Learned estimates of DFT results for known or invented materials:

[ML-r2SCAN+rVV10 with HSE06 band edges] Pb(111) on SrF2(110) (fluorite structure): Schottky barrier height for electrons = 3.9 eV